Neural-network predictions for known or invented materials (not first-principles results).

| crystal | functional | γ_int [J/m^2] |
|---|---|---|
| Si(001) with a ScH2 overlayer, with interfacial Sr | ML-r²SCAN | 0.61 |
| 3C-SiC(110) with a LaIr5 overlayer | ML-r²SCAN | 0.92 |